Surrogate-model predictions

Within ML-hybrid DFT (HSE06), a nitrogen atom occupying an oxygen lattice site paired with cobalt at an interstitial site (N_O–Co_i) in corundum (Al2O3) (remark: shallow levels aren't counted) is found to have a transition level above valence band (0/-1) of 7.3 eV.
Within surrogate hybrid DFT (HSE06), a tin atom occupying a gallium lattice site paired with chlorine at an interstitial site (Sn_Ga–Cl_i) in GaN (remark: shallow levels aren't counted) is found to have a transition level above valence band (+1/0) of 1.95 eV.
A magnesium atom occupying a zinc lattice site paired with nickel at an interstitial site (Mg_Zn–Ni_i) in ZnO was studied in ML-hybrid DFT (HSE06) (remark: shallow levels aren't counted), where its transition level above valence band (+2/+1) equals 0.91 eV.
Hf on C's site next to interstitial H in C (space group Fd-3m) was studied in surrogate hybrid DFT (HSE06) (remark: shallow levels aren't counted), where its transition level above valence band (+1/0) equals 2.78 eV.
An arsenic atom occupying an oxygen lattice site paired with a sodium atom occupying a tin lattice site (AsO–NaSn) in alpha-SnO (space group P4/nmm) was studied in surrogate hybrid DFT (HSE06) (remark: shallow levels aren't counted), where its transition level above valence band (0/-1) equals 0.37 eV.
Cl on C's site next to S on C's site in 3C-SiC (space group F-43m) was studied in ML-hybrid DFT (HSE06) (remark: shallow levels aren't counted), where its transition level above valence band (+2/+1) equals 1.95 eV.
A boron atom occupying a silicon lattice site paired with a beryllium atom occupying a silicon lattice site (BSi–BeSi) in α-quartz SiO2 (space group P3221) was studied in ML-predicted hybrid DFT (HSE06) (remark: shallow levels aren't counted), where its transition level above valence band (+1/0) equals 0.19 eV.
A tantalum atom occupying a zirconium lattice site paired with chromium at an interstitial site (Ta_Zr–Cr_i) in monoclinic ZrO2 (space group P21/c) was studied in estimated hybrid DFT (HSE06) (remark: shallow levels aren't counted), where its transition level above valence band (+2/+1) equals 3.62 eV.
Within estimated hybrid DFT (HSE06), Al on Ga's site next to interstitial Cu in zinc-blende GaAs (space group F-43m) (remark: shallow levels aren't counted) is found to have a transition level above valence band (+1/-1) of 1.33 eV.
Within surrogate hybrid DFT (HSE06), C on Hf's site next to Cd on Hf's site in HfO2 (space group Pca21) (remark: shallow levels aren't counted) is found to have a transition level above valence band (+2/+1) of 0.87 eV.
Within ML-estimated hybrid DFT (HSE06), lanthanum on the oxygen site paired with a lithium atom occupying a lanthanum lattice site (LaO–LiLa) in hexagonal La2O3 (remark: shallow levels aren't counted) is found to have a transition level above valence band (+1/-1) of 3.56 eV.
Within ML-estimated hybrid DFT (HSE06), a hafnium atom occupying a boron lattice site paired with lithium at an interstitial site (Hf_B–Li_i) in cubic BN (remark: shallow levels aren't counted) is found to have a transition level above valence band (+2/+1) of 3.76 eV.
Within estimated hybrid DFT (HSE06), Al on Ti's site next to Y on Ti's site in anatase TiO2 (space group I41/amd) (remark: shallow levels aren't counted) is found to have a transition level above valence band (+1/0) of 0.73 eV.
Within surrogate hybrid DFT (HSE06), C on S's site next to C on S's site in 2H-WS2 (space group P63/mmc) (remark: shallow levels aren't counted) is found to have a transition level above valence band (-1/-2) of 1.25 eV.
Cobalt at an interstitial site paired with oxygen at an interstitial site (Co_i–O_i) in CdTe was studied in ML-predicted hybrid DFT (HSE06) (remark: shallow levels aren't counted), where its transition level above valence band (+2/+1) equals 0.2 eV.
Within ML-estimated hybrid DFT (HSE06), a tin atom occupying a silicon lattice site paired with iron at an interstitial site (Sn_Si–Fe_i) in β-Si3N4 (remark: shallow levels aren't counted) is found to have a transition level above valence band (+2/+1) of 0.6 eV.